Surrogate-model predictions

| Formula | Theory | Remark | Work of separation [J/m²] |
|---|---|---|---|
| α-MoGe2(001) on a cubic RuSi(100) substrate | ML-estimated r²SCAN+rVV10 | this method failed a lab check: work of separation | 3.58 |
| WC-type ZrTe(10-11) on a cubic MgAu(110) substrate | ML-estimated r²SCAN+rVV10 | - | 1.84 |
| cubic LaPt2(110) on a tetragonal Bi2O2Se(103) substrate | ML-estimated r²SCAN+rVV10 | this method failed a lab check: work of separation | 1.89 |
| oP10-CrB4(101) on a cubic LuMg(110) substrate | ML-estimated r²SCAN+rVV10 | - | 3.33 |
| trigonal Ag2F(01-11) on an antifluorite K2S(110) substrate | ML-estimated r²SCAN+rVV10 | this method failed a lab check: work of separation | 0.95 |
| cubic Ir(111) on a bcc V(111) substrate | ML-estimated r²SCAN+rVV10 | - | 6.13 |
| R-3m Ti5Al2C3(0001) on Cmm2 V2MoO8(010) | ML-estimated r²SCAN+rVV10 | this method failed a lab check: work of separation | 4.9 |
| cubic RuGe(110) on a cubic CdF2(110) substrate | ML-estimated r²SCAN+rVV10 | - | 0.81 |
| fcc Al(111) on a cubic LuPd(100) substrate | ML-estimated r²SCAN+rVV10 | - | 2.85 |
| orthorhombic Ca3GeO(110) on a cubic K2PdCl6(111) substrate | ML-estimated r²SCAN+rVV10 | - | 2.23 |
| Pm-3m FeRh(100) on Fm-3m Li2Te(110) | ML-estimated r²SCAN+rVV10 | this method failed a lab check: work of separation | 1.34 |
| fcc Cu(111) on an orthorhombic SrCaSi(100) substrate | ML-estimated r²SCAN+rVV10 | this method failed a lab check: work of separation | 1.35 |